Calculated results with some random noise added

At the approximate hybrid DFT (HSE06) level, Zr at the Hf position paired with interstitial O in o-hafnium oxide (Pca2_1) shows a binding energy E_b (Zr_{Hf}^0 + O_{i}^0 -> (Zr_{Hf}-O_{i})^0, energy cost of separating the pair) of 0.53 eV.
At the approximate hybrid DFT (HSE06) level, B at the C position in 4H-silicon carbide shows a (0/-) level relative to the valence band maximum of 0.03 eV.